Estimates, from a fitted model

For each compound: ML-estimated Debye temperature θ_D [K]; ML-estimated highest Raman-active frequency [cm⁻¹]; ML-estimated formation enthalpy [eV/atom]
Fe6W6N: 394 484 -0.04
Ir0.72Pt0.18Sb0.84Se: 289 252 -0.57
Ga0.7Si0.3: 339 330 -0.02
Ir0.58Rh0.288Au0.072Se2: 225 262 -0.41
Co4Si13Tb3 (Pm-3n): 523 442 -0.54
La2Co13Ti4: 322 320 -0.25
CsFeO2: 283 708 -1.79
B2NbO2: 668 1006 -1.81
Ga2O9RuSr4: 431 724 -2.61
Cr15Cl2S15 (Pm-3m): 336 362 -0.90
GeLiZn2: 305 311 -0.23
BaCdCr2S10Sr5: 276 366 -1.81
B2Mn2NdSi: 504 653 -0.54
Hf0.31Zr0.69B2: 823 808 -1.08
BiTePt: 190 153 -0.35
AlHo2Rh2: 246 310 -0.91
GaGe2As3: 278 302 -0.19
Ba0.42Ni4Sb4.76Sn7.24: 269 213 -0.27
NdFe0.94Cr0.06Ni4: 326 280 -0.24
PrRhSn0.2In0.8: 215 202 -0.73
MnPW (Pnma): 450 453 -0.43
BaHfPd: 158 183 -0.45
CrGe2 (P6422): 478 270 -0.03
MnSe2Ta: 208 255 -0.81